At the ML-r²SCAN+U level, the (110) surface of PAs2O4 in P42/mbc shows an ionization potential of 6.06 eV.